* Si4Sn3GeTe16 (#2): ML-r2SCAN+rVV10 net magnetization 0.00 μB/atom
* Rb6Ce3Sb3Te8S4 (#9): ML-r2SCAN+rVV10 predicted smallest direct band-gap energy Eg,dir 0.6 eV
* BiNiGa intermetallic (#14): ML-r2SCAN abs. cross section per particle volume (small sphere in water, 400–700 nm) 12 μm²/μm³
* YCo2GeSi (#107): ML-r2SCAN single-crystal elastic constant C13 90 GPa
* KZn2(BO3)F2 (#155): ML-r2SCAN average sound velocity 2.8 km/s
* C6H3AgN2O4 (Cc): ML-HSE06 below-bandgap Fresnel reflectance 0.08
* Sm2Rh3Ga9 (Cmcm): ML-r2SCAN dielectric loss factor ε″ at 633 nm wavelength 25
* Al(SH)Se (#8), at 300 K: ML-r2SCAN+rVV10 median heat-carrier MFP 31 nm
* NaCrP2O7 (sodium chromium pyrophosphate) (#14): ML-r2SCAN+U bulk modulus 84 GPa
* Y7Pd2Zn intermetallic (#139): ML-r2SCAN dip reflectance 42 %
* Ca3Al2N4 (Pnnm): ML-r2SCAN average sound velocity 5.4 km/s
* Zr2CuAl intermetallic (#123): ML-r2SCAN largest intraband plasma frequency 4.0 eV